These calculated values have been blurred a little, so none is exact.

When SrPd5(0001) [P6/mmm] grown on TiS2(0001) [P-3m1] (remark: this method failed a lab check: work of separation) is treated with approximate r2SCAN+rVV10, the work of separation W_sep is 1.4 J/m2.
Question: For a pair made of an Y substitutional on Zr and interstitial H (Y_Zr–H_i) in monoclinic ZrO2, what is the binding energy of the complex (neutral defects, energy cost of separating the pair) in approximate HSE06? Answer: about 5.07 eV.
The approximate HSE06 value of the metastable (+/0) charge transition level below the CBM for Sb on Si's site next to interstitial Cl in diamond cubic Si (Fd-3m) is 0.27 eV.
Applied to Al0.8125Ga0.1875As0.625P0.375/Ge on a (110) Ge substrate (remark: this method failed a lab check: barrier for electrons), approximate HSE06 + SOC gives the Ec(Ge) - Ec(Al0.8125Ga0.1875As0.625P0.375) as -0.20 eV.
For La on Al's site next to Mg on Al's site in alpha-Al2O3 (R-3c), we find the approximate HSE06 binding energy of the complex (neutral defects, energy cost of separating the pair) to be 1.4 eV.
We consider the arsenic dopant replacing silicon at site 1 of atomic plane 1 (coordinated by 4 Si) at the interface between silicon and amorphous Ni0.50Si0.50, sample 3, for which the approximate HSE06 + SOC E_seg (bulk → site) is -1.22 eV.
When the Ti impurity in Al at T = 600 K is treated with approximate r2SCAN, the ΔE_seg (deepest site) is -0.3 eV.
Property: metastable (0/-) charge transition level above the VBM; system: a pair made of an Al substitutional on Zr and interstitial H (Al_Zr–H_i) in monoclinic ZrO2; approximate HSE06 value: about 4.79 eV.
We consider a pair made of a Ga substitutional on Si and a Mg substitutional on Si (GaSi–MgSi) in 4H-SiC, for which the approximate HSE06 (0/-) charge transition level above the VBM is about 0.4 eV.
For a pair made of a Ti substitutional on Hf and a Hf vacancy (TiHf–VHf) in ferroelectric orthorhombic HfO2 (remark: the host may rearrange around Ti_Hf–v_Hf(0); the host may rearrange around Ti_Hf–v_Hf(-1); Ti_Hf–v_Hf can rearrange into a lower defect), we find the approximate HSE06 (0/-) charge transition level above the VBM to be 1.37 eV.
The approximate r2SCAN data give the relative energy of the most stable configuration found at 4.3 Å separation (q = 0, closest pair set to zero) for a pair made of a C substitutional on O and an O vacancy (CO–VO) in monoclinic ZrO2 as 0.5 eV.
Within approximate r2SCAN (VASP, relaxed), the shift in the Schottky barrier for electrons for the arsenic dopant replacing silicon at site 1 of atomic plane 2 (coordinated by 4 Si) at the interface between silicon and amorphous Ti0.33Si0.67, sample 2 comes to -0.24 eV.
Q: What is the approximate r2SCAN+rVV10 with HSE06 band edges Ev(ZnGeO3) - Ev(Ge2As2Te5) for a ZnGeO3(0001) [R-3]/Ge2As2Te5(0001) [P-3m1] heterostructure? A: about -1.80 eV.
Approximate HSE06 predicts the binding energy of the complex (Fermi level at the conduction band minimum, energy cost of separating the pair) for a pair made of antisite N on the B sublattice and an O substitutional on N (NB–ON) in h-BN (remark: some electrons of N_B–O_N(-2) may be the host's own; the host may rearrange around N_B(-1)) to be about 5.25 eV.
Going by approximate r2SCAN+rVV10 with HSE06 band edges, the Ev(AgCuS) - Ev(CuBS2) for Cmcm AgCuS(010) on I-42d CuBS2(110) should be 0.70 eV.
